These calculated values have been blurred a little, so none is exact

Calculations on substitutional Ru on the Ti sublattice diffusing with a Ti vacancy in TiSi2 (C54) with approximate r2SCAN yield an energy barrier for diffusion (excluding formation) (along [0 1 1]) of 4.18 eV.

With approximate HSE06, we obtain for As(i) with charge +5 in bixbyite Sc2O3 (remark: r2SCAN's barrier changed by -0.57 eV from the smaller supercell to the larger, so it may not be converged in the cell's size) a diffusion barrier (in all three dimensions) of 1.38 eV.